Estimated by a model fitted to DFT

Task: estimate the ML-estimated HSE06 result for the Sn_Hf-V_Hf pair in HfO2 (Pca21).
Answer: binding energy of the -1 complex 0.26 eV

Task: estimate the ML-HSE06 result for a complex of one H atom in place of a host Si atom and one P atom in place of a host Si atom at nearest-neighbour separation in 3C-SiC.
Answer: binding energy (positive if they attract) (H_Si(-1) + P_Si(+1) → H_Si–P_Si(0)) 0.74 eV